Estimated by a model fitted to DFT

## monoclinic HfO2 [P21/c], Nb on Hf's site next to Nb on Hf's site
estimated HSE06 results
pairing energy (Nb_Hf (q = -1) + Nb_Hf (q = -1) → (Nb_Hf-Nb_Hf) (q = -2), positive if bound): -0.09 eV

## ZB indium monophosphide, N_P–Y_In pair
surrogate HSE06 results
pairing energy (neutral pair from neutral constituents, positive if bound): 0.39 eV

## wurtzite GaN [P63mc], Sn on Ga's site next to Zr on Ga's site
ML-HSE06 results
pairing energy (Sn_Ga (q = +1) + Zr_Ga (q = +1) → (Sn_Ga-Zr_Ga) (q = +2), positive if bound): -0.45 eV

## β-gallium sesquioxide, B_Ga–Va_O pair
surrogate HSE06 results
pairing energy (Fermi level at the host's own trapped hole's level, positive if bound): 0.8 eV